Estimates, from a fitted model

Columns: ML-estimated static dielectric constant ε(0); ML-estimated thermal conductivity κ [W/(m K)]; ML-estimated polycrystalline bulk modulus [GPa]; ML-estimated electronic permittivity; ML-estimated bandgap [eV]
KP3 [I4/mcm]: 8.9 2.57 14.9 5.7 2.08
Zn(HMoO4)2 [P21/c]: 7.2 1.68 39.0 3.43 3.64
Sr4FeSbO8: 16.4 2.15 131 4.11 2.17
InGaSe3: 11.1 1.05 36.4 6.5 2.12
Ba1.92Yb0.01Nd0.03Ce0.04MgGe2O7: 8.8 2.01 85 2.88 5.12
MgAlGeO4(OH): 7.7 5.1 124 2.90 6.18
Mg2BiAsO6: 12.0 2.27 84 3.45 3.67
BaSm2Lu2O7: 22.5 1.74 135 4.10 4.92